In place of calculations or measurements, all entries below give a machine-learned model's estimate of what the named method would yield. Some random noise has been added.

We consider anti-CdI2-type Ta2C (01-11) coated with Hf (0001), with manganese at 6.7 atoms per nm² at the boundary (remark: not checked against measurements), for which the ML-r²SCAN work of separation is 4.3 J m-2.
Our ML-r²SCAN+rVV10 estimate of the relaxed work of separation (impurity left on the energetically preferred surface) for Au (111)/MoN-terminated δ-MoN-type MoN (11-20) with 3.6 atoms/nm² of titanium between film and substrate (remark: this method has passed no lab check, and failed one on pairs that react) is 3.0 J m-2.
Modelling NiAl (110) on antifluorite-type Li2O (110) with boron at 9.1 atoms per nm² where the two meet (remark: this method failed a lab check: a work of adhesion's change between two substrates) with ML-r²SCAN+rVV10, one finds that the interfacial work of separation (both surfaces relaxed, impurity retained by the one that binds it more strongly) is 1.9 J m-2.
Based on ML-r²SCAN+rVV10, the relaxed adhesion energy (work per area to split the interface, minimized over which surface keeps the impurity) for an overlayer of Ag (111) on TaN (001) (rock salt type) with nitrogen at a coverage of 0.38 ML at the buried interface (remark: this method has passed no lab check, and failed one on pairs that react) is estimated at about 1.4 J m-2.
Next is a film of Ba (110) on rock salt-type VC (110) with 11.0 chromium atoms per square nanometre at the interface (remark: not checked against measurements), where ML-r²SCAN puts the work of separation (relaxed, with the impurity staying on whichever surface gives the lower energy) at 1.7 J m-2.
The predicted work of separation (relaxed, with the impurity staying on whichever surface gives the lower energy) for the W (110)-on-S-terminated 211 MAX-type Ti2SC (0001) interface carrying titanium impurities at 1.4e15 cm⁻² (remark: this method has passed no lab check, and failed one on pairs that react), using ML-r²SCAN+rVV10, is 4.3 J m-2.
At the ML-r²SCAN level, the work of separation (relaxed separated slabs minus the joined interface, per unit area, with the impurity on its preferred side) for the Sn (100)/antifluorite-type Li2O (111) interface with 6.8 oxygen atoms per square nanometre (remark: not checked against measurements) is 0.4 J m-2.
As for a film of Ag (111) on GeO2 (101) (rutile type) with 9.7 atoms of carbon per square nanometre at the interface (remark: this method failed a lab check: a work of adhesion's change between two substrates), the work of separation (relaxed separated slabs minus the joined interface, per unit area, with the impurity on its preferred side) with ML-r²SCAN+rVV10 comes out at 0.86 J m-2.
Within ML-r²SCAN, the relaxed interfacial work of separation for the Bi (0001)/Ta-terminated 211 MAX-type Ta2AlC (0001) junction incorporating nitrogen impurities at 4.9e14 cm⁻² (remark: not checked against measurements) comes to about 0.7 J m-2.
